Calculated results with some random noise added

With approximate HSE06, we obtain for a H–O defect pair (Hᵢ–Oᵢ) in baddeleyite-type HfO₂ a pairing energy for Hᵢ• + Oᵢ′′ -> (Hᵢ-Oᵢ)′ (positive means attraction) of 1.14 eV.